Surrogate-model predictions

alpha-Al2O3 in R-3c, B on Al's site next to Si on Al's site by ML-DFT-HSE06 -> complex binding energy for (B_Al-Si_Al)^-3 formed from B_Al^-2 + Si_Al^-1 (isolated defects minus complex) 1.27 eV